Compound, Space group, System, Theory, Remark, Result
Cs4ZnSb2, R-3m, -, ML-r2SCAN+rVV10, -, vibrational Helmholtz free energy at 298 K -99 meV per atom
Co3Te6As2P3, P-1, "cobalt-site vacancy, at the defect's most favorable μ limit", ML-r2SCAN with HSE06 band edges, further charges may be stable, "E_f(q = 0, EF = E_VBM) 1.42 eV"
Ga4SbAs3, P-43m, "neutral As vacancy, As-rich", ML-r2SCAN+rVV10, -, change in total magnetization 0.89 μB
amorphous As64Si28S8, -, -, ML-r2SCAN+rVV10, a learned potential made the glass, mean coordination number ⟨r⟩ 3.2
Eu3Ta18CoTe2S24, R-3, -, ML-r2SCAN, -, cohesive energy (E_coh) 6.05 eV per atom
Mn2MoSe4, P-42m, -, ML-r2SCAN+rVV10 shifted to the HSE06 gap, -, refractive index for 589 nm light polarised parallel to the c-axis 3.02
Ca2SiAs2, P21/c, -, ML-r2SCAN + spin-orbit coupling, -, spin-splitting parameter α of the valence band 0.0000 eV Å
Zr5Al4Ir, P4/mmm, -, ML-r2SCAN, -, R at λ = 550 nm 51.7 %
La2RhNi, Amm2, -, ML-r2SCAN, -, elastic constant C11 90 GPa
Ta3Sn5Bi2, Cmmm, -, ML-r2SCAN+rVV10, -, minimum plasma frequency 2.21 eV
KRu2Sb2, I4/mmm, -, ML-r2SCAN+rVV10, -, R at λ = 550 nm 41.5 %
LuOs2Si2, I4/mmm, -, ML-r2SCAN, -, "abs. cross section per particle volume (small sphere in water, 700–1350 nm) 8.01 μm²/μm³"
Y6Ag3SnSe6S2, C2/m, -, ML-r2SCAN, -, ε2 at 3 eV excluding the intraband (Drude) term 5.82
La2Fe4PtGe3, P4/mmm, -, ML-r2SCAN, -, ρλ product along the best axis 22.6 ×10⁻¹⁶ Ω m²
Ba2GaPt3O8, P-1, -, ML-r2SCAN, -, ħω of the lowest plasmon 2.4 eV
O18H20N2, P21/c, -, ML-r2SCAN+rVV10, -, mdh* 17.9 m_e